ML-r2SCAN+rVV10 predicts that tetragonal Y₄GaSbP₂S₂ in No. 129 has a plasma energy of 3.3 eV.
ML-r2SCAN predicts that orthorhombic YRhPd₄ in No. 65 has a plasma energy of 4.6 eV.
ML-r2SCAN predicts that Hf4BeGaC2 in P-6m2 has a plasma energy of 4.1 eV.
ML-r2SCAN predicts that trigonal Hf₁₀GeBi₆ in No. 162 has a plasma energy of 2.5 eV.
ML-r2SCAN gives hexagonal Lu₂SnN in No. 194 a plasma energy of 4.3 eV.
ML-r2SCAN predicts that tetragonal HfFeRh in No. 129 has a plasma energy of 3.8 eV.
ML-r2SCAN predicts that Zr2CP in P63/mmc has a plasma energy of 4.3 eV.
ML-r2SCAN predicts that V11Fe in Immm has a plasma energy of 5.3 eV.
ML-r2SCAN predicts that orthorhombic VPt₂Zn in No. 47 has a plasma energy of 4.1 eV.
ML-r2SCAN+rVV10 predicts that monoclinic La₆P₂SbTe₃ in No. 12 has a plasma energy of 2.8 eV.
ML-r2SCAN+U predicts that trigonal BiSiPtO₆ in No. 163 has a plasma energy of 1.9 eV.
ML-r2SCAN gives tetragonal Sr₂Pd₄Co₃In in No. 115 a plasma energy of 3.1 eV.
ML-r2SCAN gives hexagonal Ca₄In₅SnRhAu in No. 187 a plasma energy of 3.5 eV.
ML-r2SCAN gives Sr3La4InSnTeO2 in Fm-3m a plasma energy of 2.3 eV.
ML-r2SCAN gives tetragonal La₃ScAl₄ in No. 123 a plasma energy of 3.0 eV.
ML-r2SCAN predicts that tetragonal ScHfIr₄BeAl in No. 123 has a plasma energy of 2.4 eV.
ML-r2SCAN predicts that tetragonal La₂Zn₇Ga₃Co₁₀ in No. 115 has a plasma energy of 2.6 eV.
ML-r2SCAN gives InPt2Sb2 in P21/m a plasma energy of 4.4 eV.
ML-r2SCAN+rVV10 gives In8Te3As2S3 in I4/mmm a plasma energy of 4.6 eV.
ML-r2SCAN predicts that Ca2PdZn5 in Cmcm has a plasma energy of 4.2 eV.
ML-r2SCAN predicts that orthorhombic Zn₆Ir₂Ga in No. 71 has a plasma energy of 4.6 eV.
ML-r2SCAN predicts that triclinic Ca₈Pd₂Mg in No. 1 has a plasma energy of 2.5 eV.
ML-r2SCAN predicts that rhombohedral Ca₂MgCdPd₇Au in No. 148 has a plasma energy of 3.7 eV.
ML-r2SCAN predicts that monoclinic VW₂Cr₂ in No. 12 has a plasma energy of 5.0 eV.